Li₃Sc₃Te₂O₁₂ [Ia-3d, No. 230] / ML-r2SCAN / elastic shear modulus: 75 GPa
amorphous silicon lanthanum oxynitride (La/(Si+La) = 0.07, N/(N+O) = 0.12) / ML-r2SCAN (remark: a learned potential made the glass) / predicted electronic gap counting tail states: 3.74 eV
ScAlO₃(001) [Pnma]/P(010) [Cmce] / ML-r²SCAN+rVV10 with HSE06 band edges / E_v(ScAlO₃) - E_v(P): -3.15 eV
CdAl₄P₄O [R3m, No. 160], point defect v_{Al} / ML-r²SCAN with HSE06 band edges (remark: further charges may be stable) / ε(0/-1) − E_v: 0.95 eV
amorphous Ge₀.₃₉As₀.₂₄Te₀.₁₅Se₀.₂₂ / ML-r²SCAN with HSE06's shift (remark: a learned potential made the glass; this method failed a lab check) / predicted optical band gap (Tauc): 0.63 eV
Ba₃Cr₂MoS₉ [P-42m, No. 111], (001) face / ML-r2SCAN / surface energy: 0.34 J/m²
crystalline Cu₃Ta/a-HfSiO₄ stack, interfacial oxygen 2 nm⁻² / ML-r2SCAN (remark: a learned potential made the glass; this method failed a lab check) / metal gate effective work function: 4.49 eV
scheelite-type RbRuO₄, (110) face, from the bulk band edges / ML-r²SCAN+rVV10 / ionization potential (IP): 5.43 eV